Machine-learning estimates, not calculations

## Ti$_{5}$Si$_{3}$(0001) deposited on Ag(111)
surrogate r²SCAN+rVV10 results
work of separation: 2.3 J m-2

## V$_{3}$B$_{2}$(100) deposited on TmIn$_{3}$(110)
surrogate r²SCAN+rVV10 results
work of separation: 3.1 J m-2

## V$_{2}$B$_{3}$(010) deposited on Ti$_{2}$AlN(0001)
surrogate r²SCAN+rVV10 results
work of separation: 4.7 J m-2

## Pb(111) deposited on CoSn$_{2}$(100)
surrogate r²SCAN+rVV10 results
work of separation: 1.2 J m-2